Machine-learning estimates, not calculations

We ran ML-r²SCAN+rVV10 on I41md NbAs(001) on R-3m KErTe2(10-11) (remark: this method failed a lab check: work of separation) and found that its work of separation W$_{sep}$ is 1.13 J/m^2.
When scandium(0001)/boron nitride (110) (zinc blende structure) is calculated with ML-r²SCAN+rVV10 (remark: this method failed its lab check), the work of separation W$_{sep}$ is 2.6 J/m^2.
We ran ML-r²SCAN+rVV10 on cadmium telluride (100) covered by zinc diselenide (100) and found that its work of separation W$_{sep}$ is 0.49 J/m^2.
When Ti$_5$Si$_4$(001) covered by Pd$_3$Sn(111) is calculated with ML-r²SCAN+rVV10, the work of separation W$_{sep}$ is 3.3 J/m^2.